These calculated values have been blurred a little, so none is exact.

We consider N in place of Ge or Si at the interface of Ge on Si0.25Ge0.75(001) (1.59×10¹⁴ per cm²) (remark: another sort of site lies lower; the alloy is an ordered stand-in), for which the approximate HSE06 hybrid DFT E_rel (Ge site, Si0.25Ge0.75 interior, main interface site = 0) is -0.01 eV.
Approximate r2SCAN meta-GGA | Ga in place of Ge or Si at the interface of Si0.5Ge0.5 on Ge(001) (1.55×10¹⁴ per cm²) (remark: the alloy is an ordered stand-in) | E_rel (Si site, Si0.5Ge0.5 interior, main interface site = 0) | 0.19 eV
For the interstitial site energy in the bulk-like region of GaAs, referenced to the main interfacial site for Cu as an interstitial at the interface of GaAs on Ge(001) (1.55×10¹⁴ per cm²) (remark: another sort of site lies lower), the approximate r2SCAN meta-GGA value is about 0.32 eV.
The energy on the substitutional site in the first atomic layer of Si relative to the main interface site for substitutional Tl on Ge or Si sites at the Si0.5Ge0.5/Si(001) interface (1.69×10¹⁴ per cm²) (remark: the alloy is an ordered stand-in), according to approximate r2SCAN meta-GGA, is 0.13 eV.
